# ML estimates

MgAlAsTe (P3m1), temperature: 300; ML-r2SCAN+rVV10; direction-averaged phonon thermal conductivity of the isotopically pure crystal at 300 K from the Boltzmann transport equation with r2SCAN: 20.9 W m⁻¹ K⁻¹
ZnCdSiSe4 (No. 16), T = 300 K; ML-DFT (r2SCAN); isotopically pure κph: 3.7 W m⁻¹ K⁻¹